Estimates from a network trained on simulations for possibly hypothetical materials

compound  space group  method  mean electron mass [electron masses]
copper manganese oxide (CuMnO3)  Cm, No. 8  ML-r2SCAN  2.2